Approximate values from a learned model for possibly hypothetical materials (not first-principles results)

With ML-r²SCAN+rVV10, we obtain for CdS (10$\bar{1}$0) [P6$_{3}$mc] covered by Ta$_{2}$Te$_{3}$ (20$\bar{1}$) [C2/m] (remark: this method failed a lab check) a work of separation (WoS) of 0.3 J m-2. With ML-r²SCAN+rVV10, we obtain for TiSi$_{2}$ (010) [Cmcm] covered by Ag$_{3}$Sn (001) [Pmmn] (remark: this method failed a lab check) a work of separation (WoS) of 2.0 J m-2. Calculations on Pm-3m ScPt(110) on F-43m ScPdSb(110) with ML-r²SCAN+rVV10 (remark: this method failed a lab check) yield a work of separation (WoS) of 2.3 J m-2. With ML-r²SCAN+rVV10, we obtain for BaNbO$_{3}$ (110) [Pm$\bar{3}$m] covered by LiTl (110) [Pm$\bar{3}$m] (remark: this method failed a lab check) a work of separation (WoS) of 1.2 J m-2. Calculations on P63/mmc Ti2AlC(0001) on I4/mmm Cs2HgO2(001) with ML-r²SCAN+rVV10 (remark: this method failed a lab check) yield a work of separation (WoS) of 0.8 J m-2. With ML-r²SCAN+rVV10, we obtain for AuSn (10$\bar{1}$0) [P6$_{3}$/mmc] covered by W$_{2}$C (010) [Pbcn] (remark: this method failed a lab check) a work of separation (WoS) of 2.8 J m-2. With ML-r²SCAN+rVV10, we obtain for Ca$_{4}$Sb$_{2}$O (001) [I4/mmm] covered by Mo (100) [Im$\bar{3}$m] (remark: this method failed a lab check) a work of separation (WoS) of 1.7 J m-2. Calculations on Pm-3m NiAl(110) on P-3m1 La2O3(0001) with ML-r²SCAN+rVV10 (remark: this method failed a lab check) yield a work of separation (WoS) of 1.2 J m-2. With ML-r²SCAN+rVV10, we obtain for LaCuOS (001) [P4/nmm] covered by CdS (110) [F$\bar{4}$3m] (remark: this method failed a lab check) a work of separation (WoS) of 0.9 J m-2. Calculations on BP (111)B [F$\bar{4}$3m] covered by In (001) [I4/mmm] with ML-r²SCAN+rVV10 (remark: this method failed a lab check) yield a work of separation (WoS) of 1.7 J m-2. With ML-r²SCAN+rVV10, we obtain for P21/m HfTe3(001) on P-4m2 AlInP2(001) [zincblende (100)] (remark: this method failed a lab check) a work of separation (WoS) of 0.4 J m-2. Calculations on TiSi (210) [Pnma] covered by LaB$_{6}$ (111) [Pm$\bar{3}$m] with ML-r²SCAN+rVV10 (remark: this method failed a lab check) yield a work of separation (WoS) of 1.8 J m-2. Calculations on La (0001) [P6$_{3}$/mmc] covered by Ta$_{3}$S$_{2}$ (010) [Aem2] with ML-r²SCAN+rVV10 (remark: this method failed a lab check) yield a work of separation (WoS) of 2.0 J m-2. With ML-r²SCAN+rVV10, we obtain for ZnO (0001)A [P6$_{3}$mc] covered by GaAs (111)B [F$\bar{4}$3m] (remark: this method failed a lab check) a work of separation (WoS) of 2.5 J m-2. Calculations on BeTe (110) [F$\bar{4}$3m] covered by LaMg$_{2}$ (111) [Fd$\bar{3}$m] with ML-r²SCAN+rVV10 (remark: this method failed a lab check) yield a work of separation (WoS) of 1.2 J m-2. With ML-r²SCAN+rVV10, we obtain for NaI (100) [Fm$\bar{3}$m] covered by TiSi (210) [Pnma] (remark: this method failed a lab check) a work of separation (WoS) of 0.4 J m-2. Calculations on MgF$_{2}$ (110) [P4$_{2}$/mnm] covered by CuAu$_{3}$ (110) [Pm$\bar{3}$m] with ML-r²SCAN+rVV10 (remark: this method failed a lab check) yield a work of separation (WoS) of 0.6 J m-2. Calculations on Pbam Ru5Si3(100) on Fm-3m KCl(100) with ML-r²SCAN+rVV10 (remark: this method failed a lab check) yield a work of separation (WoS) of 0.8 J m-2. With ML-r²SCAN+rVV10, we obtain for ZnAs (001) [Pbca] covered by C (0001) [P6$_{3}$/mmc] (remark: this method failed a lab check) a work of separation (WoS) of 0.3 J m-2. Calculations on Sr$_{3}$SiO (100) [Pnma] covered by Al (100) [Fm$\bar{3}$m] with ML-r²SCAN+rVV10 (remark: this method failed a lab check) yield a work of separation (WoS) of 1.1 J m-2. With ML-r²SCAN+rVV10, we obtain for Co$_{2}$Si (100) [Pnma] covered by SrTl (110) [Pm$\bar{3}$m] (remark: this method failed a lab check) a work of separation (WoS) of 2.6 J m-2. With ML-r²SCAN+rVV10, we obtain for P63/mmc BaNiO3(10-10) on Pnma PtSi(100) (remark: this method failed a lab check) a work of separation (WoS) of 1.8 J m-2. With ML-r²SCAN+rVV10, we obtain for InGaSb$_{2}$ (100) [P$\bar{4}$m2] [zincblende (110)] covered by Ca$_{3}$V$_{2}$O$_{8}$ (11$\bar{2}$) [C2/m] (remark: this method failed a lab check) a work of separation (WoS) of 0.6 J m-2. With ML-r²SCAN+rVV10, we obtain for TmAu (110) [Pm$\bar{3}$m] covered by TaAs (001) [I4$_{1}$md] (remark: this method failed a lab check) a work of separation (WoS) of 3.4 J m-2.